ML-r²SCAN gives rhombohedral ruthenium tin sulfide (Ru3Sn2S2) (R-3m, rhombohedral) an incompressibility of 131 GPa.
ML-r2SCAN+rVV10 predicts that monoclinic Li2 S5 Si2 (Cm, monoclinic) has an incompressibility of 26 GPa.
ML-r²SCAN gives Bi8CoSb7O32 (P1) an incompressibility of 105 GPa.
ML-r²SCAN gives La3Ru2Ge4 (C2/m) an incompressibility of 89 GPa.
ML-r²SCAN gives orthorhombic Au4 Pd3 Tb2 Tl2 Zr1 (Immm, orthorhombic) an incompressibility of 105 GPa.
ML-r²SCAN predicts that rhombohedral Pd-Ir-Ga-Tl compound Pd3IrGaTl3 (R3, rhombohedral) has an incompressibility of 103 GPa.
ML-r²SCAN gives tetragonal Ca1 Ge1 Pt1 Si2 (I4mm, tetragonal) an incompressibility of 104 GPa.
ML-r²SCAN gives tetragonal ordered YAs0.5P0.5 (P4/nmm, tetragonal) an incompressibility of 85 GPa.
ML-r2SCAN+rVV10 predicts that hexagonal Cr6 Sb1 Se5 (P-62m, hexagonal) has an incompressibility of 76 GPa.
ML-r2SCAN+rVV10 predicts that AlTiC2 (P4/nmm) has an incompressibility of 211 GPa.
ML-r²SCAN predicts that orthorhombic As1 S4 Sb1 Sc8 (Pmmn, orthorhombic) has an incompressibility of 90 GPa.
ML-r²SCAN gives orthorhombic In6 Ir1 N1 (Cmmm, orthorhombic) an incompressibility of 76 GPa.
ML-r²SCAN gives orthorhombic N1 O1 Ta1 (Pmn2_1, orthorhombic) an incompressibility of 276 GPa.
ML-r²SCAN predicts that Rb4U3Re6O16 (C2/m) has an incompressibility of 105 GPa.
ML-r²SCAN predicts that H17Y18C36 (P3m1) has an incompressibility of 115 GPa.
ML-r2SCAN+rVV10 gives C9H12N4S2 (Fdd2) an incompressibility of 12 GPa.
ML-r²SCAN gives BaRu2Si2B (C2/m) an incompressibility of 98 GPa.
ML-r²SCAN gives rhombohedral La-Rh-Ir-Pd compound La6RhIr2Pd (R3, rhombohedral) an incompressibility of 51 GPa.
ML-r²SCAN predicts that trigonal sodium silver phosphide (Na5AgP2) (P-3m1, trigonal) has an incompressibility of 29 GPa.
ML-r²SCAN predicts that monoclinic As1 In1 O6 Zn2 (C2/c, monoclinic) has an incompressibility of 160 GPa.
ML-r²SCAN gives monoclinic Bi1 Rh1 Sb2 Sn2 (P2_1/m, monoclinic) an incompressibility of 69 GPa.
ML-r²SCAN gives La2Si2O7 (P21/m) an incompressibility of 100 GPa.
ML-r²SCAN gives orthorhombic Ag1 B1 F4 (Pnma, orthorhombic) an incompressibility of 41 GPa.
ML-r²SCAN predicts that cubic thulium arsenide (TmAs3) (Pm-3m, cubic) has an incompressibility of 88 GPa.